According to ML-r2SCAN, BaCaAuGe3 in Fmmm has a shear modulus μ of 38.4 GPa. According to ML-r2SCAN, Nd4N2Se2S in C2/m has a shear modulus μ of 34.5 GPa. According to ML-r2SCAN, Pd2Cu3Hg2 in Cmcm has a shear modulus μ of 30.0 GPa. According to ML-r2SCAN, InMnAl6 in Pm-3 has a shear modulus μ of 47.6 GPa. At the ML-r2SCAN level, Nb5As2S in Pnma shows a shear modulus μ of 84 GPa. According to ML-r2SCAN, Ag4Ta5 in P-1 has a shear modulus μ of 46.0 GPa. According to ML-r2SCAN, Al4TeW3O20 in R-3 has a shear modulus μ of 59 GPa. According to ML-r2SCAN, Mg6MoRh6 in P4/mmm has a shear modulus μ of 64 GPa. According to ML-r2SCAN+rVV10, AlMgAgTe3 in Cm has a shear modulus μ of 14.5 GPa. According to ML-r2SCAN, Zn2Fe5V3 in Cmmm has a shear modulus μ of 71 GPa. At the ML-r2SCAN level, NiC4P3 in P63/mmc shows a shear modulus μ of 114 GPa. According to ML-r2SCAN+U, NiCu7Mg12O20 in C2/m has a shear modulus μ of 101 GPa. At the ML-PBEsol level, Al9Co2Y3 in Immm shows a shear modulus μ of 71 GPa. According to ML-r2SCAN+rVV10, AlCu3P2 in R3m has a shear modulus μ of 34.6 GPa. According to ML-r2SCAN, Rh3W in P63/mmc has a shear modulus μ of 152 GPa. According to ML-r2SCAN, ZrTi2C3 in Immm has a shear modulus μ of 183 GPa. At the ML-r2SCAN level, Bi2U2Hf5P10 in C2/m shows a shear modulus μ of 47.7 GPa. According to ML-r2SCAN, Ba7RaLi8Sb8 in F-43m has a shear modulus μ of 19.5 GPa. According to ML-r2SCAN+D4, MoS in P63/m has a shear modulus μ of 16.7 GPa. At the ML-r2SCAN level, In2Ba7Te9 in R3m shows a shear modulus μ of 13.3 GPa. At the ML-r2SCAN+rVV10 level, Re2MgV2Cl12 in P2 shows a shear modulus μ of 11.3 GPa. At the ML-r2SCAN+rVV10 level, ScAl3Bi3As3Se15 in Ama2 shows a shear modulus μ of 14.9 GPa. At the ML-r2SCAN level, Zn8Cu3ReSb12 in P1 shows a shear modulus μ of 24.9 GPa. According to ML-r2SCAN, Zr2Cu2GeV in P4mm has a shear modulus μ of 68 GPa.